compound & theory & remark & threshold shift [V] \\
\hline
amorphous SiO2/HfO2 with an oxide layer of 75% Ac and 25% In & ML-DFT (r2SCAN) & a learned potential made the glass; this method failed a lab check; the HfO2 is largely crystalline & -0.55 \\
amorphous SiO2/HfO2 gate stack with 75% Ac–25% B oxide dipole layer & ML-DFT (r2SCAN) & a learned potential made the glass; this method failed a lab check; the HfO2 is largely crystalline & -0.54 \\
amorphous SiO2/HfO2 gate stack with 50% Pb–50% P oxide dipole layer & ML-DFT (r2SCAN) & a learned potential made the glass; this method failed a lab check; the HfO2 is largely crystalline & -0.76 \\
amorphous SiO2/HfO2 gate stack with 75% Y–25% Sr oxide dipole layer & ML-DFT (r2SCAN) & a learned potential made the glass; this method failed a lab check; the HfO2 is largely crystalline & -0.64 \\
amorphous SiO2/HfO2 with an oxide layer of 75% Nb and 25% Th & ML-DFT (r2SCAN) & a learned potential made the glass; this method failed a lab check; the HfO2 is largely crystalline & -0.20 \\
amorphous SiO2/HfO2 gate stack with 75% B–25% Sm oxide dipole layer & ML-DFT (r2SCAN) & a learned potential made the glass; this method failed a lab check; the HfO2 is largely crystalline & -0.27 \\
amorphous SiO2/HfO2 gate stack with 75% Ge–25% Tc oxide dipole layer & ML-DFT (r2SCAN) & a learned potential made the glass; this method failed a lab check; the HfO2 is largely crystalline & -0.18 \\
amorphous SiO2/HfO2 gate stack with 75% Gd–25% Sm oxide dipole layer & ML-DFT (r2SCAN) & a learned potential made the glass; this method failed a lab check; the HfO2 is largely crystalline & -0.46 \\
amorphous SiO2/HfO2 with an oxide layer of 50% Pr and 50% Mg & ML-DFT (r2SCAN) & a learned potential made the glass; this method failed a lab check; the HfO2 is largely crystalline & -0.51 \\
amorphous SiO2/HfO2 with an oxide layer of 75% Ce and 25% W & ML-DFT (r2SCAN) & a learned potential made the glass; this method failed a lab check; the HfO2 is largely crystalline & -0.49 \\
amorphous SiO2/HfO2 gate stack with 75% Po–25% Sr oxide dipole layer & ML-DFT (r2SCAN) & a learned potential made the glass; this method failed a lab check; the HfO2 is largely crystalline & -0.94 \\
amorphous SiO2/HfO2 gate stack with 50% Ge–50% U oxide dipole layer & ML-DFT (r2SCAN) & a learned potential made the glass; this method failed a lab check; the HfO2 is largely crystalline & -0.20 \\
amorphous SiO2/HfO2 gate stack with 50% Rh–50% Sr oxide dipole layer & ML-DFT (r2SCAN) & a learned potential made the glass; this method failed a lab check; the HfO2 is largely crystalline & -0.92 \\
amorphous SiO2/HfO2 gate stack with 75% Pr–25% Ge oxide dipole layer & ML-DFT (r2SCAN) & a learned potential made the glass; this method failed a lab check; the HfO2 is largely crystalline & -0.49 \\
amorphous SiO2/HfO2 with an oxide layer of 75% Nb and 25% B & ML-DFT (r2SCAN) & a learned potential made the glass; this method failed a lab check; the HfO2 is largely crystalline & -0.22 \\
amorphous SiO2/HfO2 with an oxide layer of Sc & ML-DFT (r2SCAN) & a learned potential made the glass; this method failed a lab check; the HfO2 is largely crystalline & -0.12 \\
amorphous SiO2/HfO2 with an oxide layer of 50% Ba and 50% Po & ML-DFT (r2SCAN) & a learned potential made the glass; this method failed a lab check; the HfO2 is largely crystalline & -1.23 \\
amorphous SiO2/HfO2 gate stack with 75% Li–25% P oxide dipole layer & ML-DFT (r2SCAN) & a learned potential made the glass; this method failed a lab check; the HfO2 is largely crystalline & -0.78 \\
amorphous SiO2/HfO2 with an oxide layer of 75% V and 25% Nd & ML-DFT (r2SCAN) & a learned potential made the glass; this method failed a lab check; the HfO2 is largely crystalline & -0.29 \\
amorphous SiO2/HfO2 gate stack with 75% Ho–25% Li oxide dipole layer & ML-DFT (r2SCAN) & a learned potential made the glass; this method failed a lab check; the HfO2 is largely crystalline & -0.54 \\
amorphous SiO2/HfO2 with an oxide layer of 50% Mg and 50% Rb & ML-DFT (r2SCAN) & a learned potential made the glass; this method failed a lab check; the HfO2 is largely crystalline & -1.28 \\
amorphous SiO2/HfO2 gate stack with 50% Pb–50% Tc oxide dipole layer & ML-DFT (r2SCAN) & a learned potential made the glass; this method failed a lab check; the HfO2 is largely crystalline & -0.62 \\
amorphous SiO2/HfO2 with an oxide layer of 50% Ac and 50% Pa & ML-DFT (r2SCAN) & a learned potential made the glass; this method failed a lab check; the HfO2 is largely crystalline & -0.35 \\
a-SiO2/a-HfO2 (V oxide layer) & ML-DFT (r2SCAN) & a learned potential made the glass; this method failed a lab check; the HfO2 is largely crystalline & -0.23 \\
amorphous SiO2/HfO2 with an oxide layer of 50% Sm and 50% Th & ML-DFT (r2SCAN) & a learned potential made the glass; this method failed a lab check; the HfO2 is largely crystalline & -0.43 \\
amorphous SiO2/HfO2 with an oxide layer of 50% Ba and 50% Cs & ML-DFT (r2SCAN) & a learned potential made the glass; this method failed a lab check; the HfO2 is largely crystalline & -1.84 \\
amorphous SiO2/HfO2 with an oxide layer of 75% Ra and 25% Zr & ML-DFT (r2SCAN) & a learned potential made the glass; this method failed a lab check; the HfO2 is largely crystalline & -0.92 \\
amorphous SiO2/HfO2 gate stack with 50% Sc–50% Nb oxide dipole layer & ML-DFT (r2SCAN) & a learned potential made the glass; this method failed a lab check; the HfO2 is largely crystalline & -0.11 \\
amorphous SiO2/HfO2 gate stack with 75% Pm–25% Nb oxide dipole layer & ML-DFT (r2SCAN) & a learned potential made the glass; this method failed a lab check; the HfO2 is largely crystalline & -0.40 \\
amorphous SiO2/HfO2 gate stack with 75% W–25% Mo oxide dipole layer & ML-DFT (r2SCAN) & a learned potential made the glass; this method failed a lab check; the HfO2 is largely crystalline & -0.21 \\
amorphous SiO2/HfO2 gate stack with 75% Ra–25% Ti oxide dipole layer & ML-DFT (r2SCAN) & a learned potential made the glass; this method failed a lab check; the HfO2 is largely crystalline & -0.93 \\
amorphous SiO2/HfO2 gate stack with 50% Ag–50% Lu oxide dipole layer & ML-DFT (r2SCAN) & a learned potential made the glass; this method failed a lab check; the HfO2 is largely crystalline & -0.80 \\